# Surrogate-model predictions for real and hypothetical materials (not first-principles results)

Within ML-r²SCAN+U, YMnW2O8 (space group P2) is found to have a vibrational free energy (600 K) of -50 meV/atom. Within ML-r²SCAN+U, CaMn3CdO8 (space group C2/m) is found to have a vibrational free energy (600 K) of -24 meV/atom. Within ML-r²SCAN, BaSrSi (space group Pnma) is found to have a vibrational free energy (600 K) of -226 meV/atom. Within ML-r²SCAN+U, potassium magnesium fluoride (K$_2$MgF$_6$) (space group Fm-3m) is found to have a vibrational free energy (600 K) of -127 meV/atom.